Lu2ZnO4 in C2/m, (001) surface, from the bulk band edges by ML-DFT-r2SCAN -> ionisation energy 6.38 eV
MgSiO3 in R-3, (10-11) surface, from the bulk band edges by ML-DFT-HSE06 -> ionisation energy 9.61 eV
ZnTeAs2 in I-42d, (110) surface, from the bulk band edges by ML-r2SCAN+rVV10 -> ionisation energy 4.95 eV
Ac6PtI10 in P-1, (100) surface, from the bulk band edges by ML-DFT-HSE06 -> ionisation energy 4.14 eV
Ca3O(CO4) in Cmcm, (130) surface, from the bulk band edges by ML-r2SCAN+U -> ionisation energy 4.73 eV
Ag2VO2(AsO4) in C2/m, (001) surface, from the bulk band edges by ML-DFT-r2SCAN -> ionisation energy 6.68 eV
NiPtF6 in R-3, (0001) surface, from the bulk band edges by ML-r2SCAN+U -> ionisation energy 10.07 eV
Th2N2S in P6_3/mmc, (10-10) surface, from the bulk band edges by ML-DFT-r2SCAN -> ionisation energy 4.73 eV